Estimated by a model fitted to DFT

4H-SiC in P6₃mc, no. 186, defect pair of tin substituting for carbon and a missing silicon atom by surrogate HSE06 → pair binding energy (energy released on pairing) for (Sn_C–v_Si)⁰ formed from Sn_C⁰ + v_Si⁰ 4.47 eV